Machine-learning estimates, not calculations

compound & space group & system & method & remark & result \\
\hline
cubic CdTe & - & single Cl atom replacing Te and P occupying one Cd site on neighbouring sites & ML-estimated HSE06 & shallow levels aren't counted & transition level for +2/0 relative to the VBM 0.9 eV \\
β-Ga2O3 & - & Fe on the Ga sublattice paired with substitutional Al on the Ga site at nearest-neighbour distance & ML-estimated HSE06 & shallow levels aren't counted & energy of the +1/0 transition above the valence band top 0.67 eV \\
hafnon, HfSiO4 & - & Al at a site normally held by Si adjacent to Ag on the Si sublattice & estimated HSE06 & shallow levels aren't counted & transition level above valence band (-1/-2) 1.66 eV \\
monoclinic HfO2 & P21/c & Ag on Hf's site next to Ca on Hf's site & ML-HSE06 & shallow levels aren't counted & -3/-4 thermodynamic level (from VBM) 2.42 eV \\
wurtzite AlN & P63mc & Fe on Al's site next to Sn on Al's site & ML-estimated HSE06 & shallow levels aren't counted & +1/0 level relative to the VBM 2.75 eV \\
HfZrO4 & Pc & F on O's site next to Fe on Zr's site, an ordered alloy & estimated HSE06 & shallow levels aren't counted & transition level above valence band (-1/-3) 5.21 eV \\
corundum (Al2O3) & - & Zn-on-Al substitution and Re at a site normally held by Al on neighbouring sites & ML-predicted HSE06 & shallow levels aren't counted & -1/-2 ionization level above the VBM 6.95 eV \\
rutile GeO2 & P42/mnm & one Mg atom in place of a host Ge atom adjacent to one Mo atom in place of a host Ge atom & ML-predicted HSE06 & shallow levels aren't counted & location of ε(+1/0) above the valence band edge 0.42 eV \\
cubic Y2O3 & Ia-3 & C_O-N_O pair & ML-estimated HSE06 & shallow levels aren't counted & +5/+3 charge-state transition energy above the VBM 2.27 eV \\
cuprite Cu2O & - & Mn_i interstitial beside Sc in place of one Cu atom & ML-estimated HSE06 & shallow levels aren't counted & location of ε(+2/+1) above the valence band edge 0.64 eV \\
c-In2O3 & - & complex of one Mo atom in place of a host In atom and O substituting for In at nearest-neighbour separation & ML-estimated HSE06 & shallow levels aren't counted & +4/+3 thermodynamic level (from VBM) 1.02 eV \\
diamond cubic Si & Fd-3m & Ru in place of one Si atom paired with S substituting for Si & ML-estimated HSE06 & shallow levels aren't counted & location of ε(+2/+1) above the valence band edge 0.6 eV \\